Surrogate-model predictions

At the surrogate r²SCAN+rVV10 level, a hexagonal magnesium (10-11)/rhombohedral barium hexafluorosilicate (11-20) junction (remark: this method failed a lab check: work of separation) shows a work of separation of 0.5 J m-2.
At the surrogate r²SCAN+rVV10 level, Al3Sc (111) on Si-terminated trimolybdenum silicide (110) (remark: this method has passed no lab check, and failed one on pairs that react) shows a work of separation of 2.7 J m-2.
According to surrogate r²SCAN+rVV10, I4/mmm Pa(110) on R-3m PtCoO2(01-12) has a work of separation of 4.4 J m-2.
According to surrogate r²SCAN+rVV10, a hexagonal aluminum diboride (0001)/tetragonal NaMgAs (001) junction (remark: this method failed a lab check: work of separation) has a work of separation of 0.7 J m-2.
According to surrogate r²SCAN+rVV10, a cubic iridium (110)/tetragonal molybdenum dioxide (100) junction has a work of separation of 2.7 J m-2.
At the surrogate r²SCAN+rVV10 level, a rutile-type iridium oxide (101)/hexagonal ZrNi3 (0001) junction shows a work of separation of 3.9 J m-2.
At the surrogate r²SCAN+rVV10 level, an orthorhombic platinum digermanide (010)/cubic carbon (100) junction (remark: this method failed a lab check: work of separation) shows a work of separation of 4.1 J m-2.
At the surrogate r²SCAN+rVV10 level, Al3Sc (111) on strontium oxide (110) (remark: this method failed a lab check: a work of adhesion's change between two substrates) shows a work of separation of 1.7 J m-2.
At the surrogate r²SCAN+rVV10 level, a hexagonal tungsten disulfide (0001)/trigonal Cs2PtC2 (10-10) junction shows a work of separation of 0.3 J m-2.
According to surrogate r²SCAN+rVV10, a hexagonal manganese antimonide (10-11)/A15 tungsten (110) junction has a work of separation of 3.7 J m-2.
According to surrogate r²SCAN+rVV10, Pa-3 RuTe2(100) on P42/m PdS(001) has a work of separation of 1 J m-2.
At the surrogate r²SCAN+rVV10 level, an ε-Ni3N (11-21)/NaCl-type protactinium nitride (111) junction shows a work of separation of 5.7 J m-2.
According to surrogate r²SCAN+rVV10, a rutile-type ruthenium dioxide (100)/cubic yttrium dodecaboride (110) junction has a work of separation of 4.3 J m-2.
At the surrogate r²SCAN+rVV10 level, a β-Co (111)/hexagonal molybdenum mononitride (11-20) junction shows a work of separation of 3.6 J m-2.
According to surrogate r²SCAN+rVV10, a tetragonal Nb3B2 (100)/hexagonal hafnium (10-10) junction has a work of separation of 4.6 J m-2.
At the surrogate r²SCAN+rVV10 level, P4/mbm Ta3B2(100) on Fm-3m ZrN(100) shows a work of separation of 3.9 J m-2.
At the surrogate r²SCAN+rVV10 level, Immm K2PtS2(011) on Fd-3m C(100) shows a work of separation of 0.8 J m-2.
At the surrogate r²SCAN+rVV10 level, a cubic germanium telluride (111)/rhombohedral bismuth telluride (0001) junction shows a work of separation of 0.4 J m-2.
According to surrogate r²SCAN+rVV10, P42/mnm TaO2(110) on I4/mmm Ba2HfS4(001) (remark: this method failed a lab check: work of separation) has a work of separation of 1.1 J m-2.
At the surrogate r²SCAN+rVV10 level, a tetragonal praseodymium oxyiodide (001)/orthorhombic Sr2In2O5 (100) junction shows a work of separation of 0.8 J m-2.
At the surrogate r²SCAN+rVV10 level, Immm V3B4(110) on P63/mmc Co(10-10) shows a work of separation of 4.4 J m-2.
At the surrogate r²SCAN+rVV10 level, a cubic TaIr3 (111)/delafossite PtCoO2 (01-12) junction shows a work of separation of 3 J m-2.
At the surrogate r²SCAN+rVV10 level, a tetragonal Pd4Se (100)/cubic gallium arsenide (110) junction (remark: this method failed a lab check: work of separation) shows a work of separation of 2.4 J m-2.
At the surrogate r²SCAN+rVV10 level, a Cu3Au-type HfIr3 (100)/hexagonal tungsten diselenide (0001) junction (remark: this method failed a lab check: work of separation) shows a work of separation of 1.6 J m-2.
According to surrogate r²SCAN+rVV10, a cubic cobalt disilicide (110)/face-centered cubic gold (111) junction has a work of separation of 2.6 J m-2.
According to surrogate r²SCAN+rVV10, Pnma Ca2Si(001) on Cmc21 K2S3(100) has a work of separation of 1.2 J m-2.
According to surrogate r²SCAN+rVV10, an orthorhombic trinickel boride (001)/calcium ferrite-type strontium indate (101) junction (remark: this method failed a lab check: work of separation) has a work of separation of 1.8 J m-2.
At the surrogate r²SCAN+rVV10 level, P63/mmc Er(0001) on P4132 Mo3Al2C(110) shows a work of separation of 3.7 J m-2.
At the surrogate r²SCAN+rVV10 level, a hexagonal beryllium (0001)/trigonal CaMg2Sb2 (0001) junction (remark: this method failed a lab check: work of separation) shows a work of separation of 1 J m-2.
According to surrogate r²SCAN+rVV10, a hexagonal LiPd (10-11)/monoclinic molybdenum dioxide (010) junction has a work of separation of 1.8 J m-2.
According to surrogate r²SCAN+rVV10, an orthorhombic copper diselenide (010)/orthorhombic BaCu2S2 (001) junction (remark: this method failed a lab check: work of separation) has a work of separation of 0.8 J m-2.
According to surrogate r²SCAN+rVV10, a cubic MgAu (100)/hexagonal cobalt (10-10) junction has a work of separation of 2.7 J m-2.